Machine-learning estimates, not calculations

Task: estimate the estimated HSE06 result for a zirconium atom occupying a hafnium site paired with a copper atom at an interstitial site in ferroelectric orthorhombic HfO2 (remark: shallow levels aren't counted).
Answer: +3/+2 transition level relative to the CBM (downward) 5.49 eV